(1 0 3) SrDyNi4P4 surface [No. 123]; an ML model of the study of adsorption in HSE06 (starting from r2SCAN's structures); adsorption energy E_ads of N at the HSE06 level: -0.2 eV
(3 1 0) Ca2Al3 surface [No. 97]; ML-RPBE; ΔE_H (RPBE): -0.5 eV
Ni2AsTe2 [P63/mmc], (0001) surface; ML-RPBE; ΔE_O (RPBE): 2.3 eV
(1 0 0) lanthanum monophosphide surface [No. 225]; ML-BEEF-vdW, on RPBE's structures; N adsorption energy (BEEF-vdW): 0.7 eV
(1 1 2) Zn6GeIr3Pd4Rh2 surface [No. 139]; ML-r²SCAN; r²SCAN adsorption energy of CO: -2.5 eV
ScHfPt6 [P4/mmm], (112) surface; ML-BEEF-vdW, on RPBE's structures; CO adsorption energy (BEEF-vdW): -1.6 eV
VCrCo2 [Fm-3m], (210) surface; ML-RPBE; ΔE_ads(OH) at the RPBE level: -1.2 eV
(1 1 1) YNi3 surface [No. 221]; ML-RPBE; ΔE_O (RPBE): -1.0 eV
(0 0 1) CaB3N4H surface [No. 14]; ML-BEEF-vdW, on RPBE's structures; CO adsorption energy (BEEF-vdW): -0.4 eV
(2 3 3) BaLa4Au4 surface [No. 71]; ML-RPBE; ΔE_Cl (RPBE): -2.7 eV
La4Sb2N2S [P3m1], (11-20) surface; an ML model of the study of adsorption in HSE06+D4 (starting from r2SCAN's structures); E_ads(H) from HSE06+D4: -0.7 eV
(1 1 3) Ta2Ni9Ga surface [No. 123]; ML-RPBE; ΔE_N (RPBE): -0.6 eV
(2 0 1) Ge2Cu2In surface [No. 127]; ML-BEEF-vdW, on RPBE's structures; OH adsorption energy (BEEF-vdW): -0.1 eV
(10-12) Sc3Ir2Cu surface [No. 164]; an ML model of the study of adsorption in HSE06 (starting from r2SCAN's structures); adsorption energy E_ads of F at the HSE06 level: -2.4 eV
(0001) Th3CO4 surface [No. 166]; ML-RPBE; ΔE_O (RPBE): 0.1 eV
(1 1 0) BiAlMoO6 surface [No. 33]; ML-RPBE; ΔE_N (RPBE): 2.3 eV
(0 0 1) Er2Tl3In3 surface [No. 47]; ML-RPBE; ΔE_H (RPBE): 0.1 eV
(1 0 0) Pd3SbAs surface [No. 12]; ML-r²SCAN; r²SCAN adsorption energy of CH3: 0.9 eV
(1 1 2) InMoB4 surface [No. 71]; ML-RPBE; ΔE_H (RPBE): -0.5 eV
TiSiO4 [Cmmm], (100) surface; ML-r²SCAN; O adsorption energy (r2SCAN): 3.3 eV
(2 0 -1) Fe7Si3 surface [No. 12]; ML-r²SCAN; O adsorption energy (r2SCAN): -0.8 eV
TiAuAl [P63/mmc], (0001) surface; an ML model of the study of adsorption in HSE06+D4 (starting from r2SCAN's structures); E_ads(S) from HSE06+D4: -2.4 eV
(1 1 0) TiCo10Te3O21 surface [No. 1]; ML-RPBE; ΔE_ads(CO) at the RPBE level: -0.6 eV
LaAu3Bi [Cmcm], (010) surface; ML-RPBE; ΔE_H (RPBE): 0.2 eV